Estimated by a model fitted to DFT

ML-estimated r2SCAN+rVV10 gives P-3m1 PtSe2(0001) on C2/m NbTe2(20-1) a work of separation (WoS) of 0.4 J/m².
ML-estimated r2SCAN+rVV10 gives P-6m2 WC(10-10) on Pn-3m Ag2O(110) (remark: this method failed a lab check: work of separation) a work of separation (WoS) of 1.5 J/m².
ML-estimated r2SCAN+rVV10 predicts that P63/mmc Ti3SiC2(0001) on P6/mmm La10Si8O3(10-10) has a work of separation (WoS) of 2.7 J/m².
ML-estimated r2SCAN+rVV10 gives a film of Pt2Si3(0001) (P6_3/mmc) on Ca3AsN(110) (Pnma) (remark: this method failed a lab check: work of separation) a work of separation (WoS) of 1.8 J/m².
ML-estimated r2SCAN+rVV10 predicts that a film of W(100) (Pm-3n) on Ti6Ge5(010) (Ibam) has a work of separation (WoS) of 4.6 J/m².
ML-estimated r2SCAN+rVV10 gives a film of ZrO2(110) (Fm-3m) on TbNiSb(110) (F-43m) a work of separation (WoS) of 1.7 J/m².
ML-estimated r2SCAN+rVV10 predicts that Co(0001) bonded to Ta2C(01−11) (remark: this method has passed no lab check, and failed one on pairs that react) has an interfacial cleavage energy of 4.1 J/m².
ML-estimated r2SCAN+rVV10 predicts that Fm-3m Au(111) on Fm-3m Pd(111) has a work of separation (WoS) of 2.9 J/m².